Estimated by a model fitted to DFT

{"compound": "BN", "space_group": "F-43m", "system": "interstitial Cr next to interstitial Ni", "method": "surrogate HSE06", "remark": "shallow levels aren't counted", "donor level (0/+) above Ev [eV]": 3.8}
{"compound": "orthorhombic disilicon dinitride oxide", "space_group": "Cmc21", "system": "Zn_i diffusion, +1 charge state", "method": "ML-estimated r2SCAN", "migration barrier [eV]": 0.46}